Approximate values from a learned model for possibly hypothetical materials:

With ML-r²SCAN+rVV10, we obtain for Au3Bi4Sm3 (I-43d, cubic) an electron effective mass of 0.227 mₑ. With ML-r²SCAN, we obtain for Si7Y10 (P-31m, trigonal) a predicted E_gap of 0.00 eV. Calculations on C3CsN3Ru (P4bm, tetragonal) with ML-r²SCAN+rVV10 yield a m_h of 1.43 mₑ. With ML-HSE06+SOC, we obtain for an InxAl1−xAs (x = 0.5625)/Zn0.6875Cd0.3125S0.3125Se0.6875 heterostructure, strained to InP (001) (remark: this method failed a lab check) a conduction band offset (second layer relative to the first layer) of -0.09 eV. With ML-r²SCAN+rVV10 with HSE06 band edges, we obtain for the ZrN (100)/PtTe2 monolayer junction (remark: this method failed a lab check) an electron Schottky barrier of 0.60 eV. With ML-r²SCAN, we obtain for amorphous W56Ni44 (remark: a learned potential made the glass) a mass density (ρ) of 15.78 g cm⁻³. Calculations on orthorhombic FeSe2 (101) on cubic GaP (110) with ML-r²SCAN+rVV10 with HSE06 band edges yield a valence band offset (film relative to the substrate) of 0.13 eV. Calculations on the (001) surface plane of BiCr6GaO14 (Pmmn, orthorhombic) with ML-GGA-PBEsol yield a workfunction of 5.28 eV.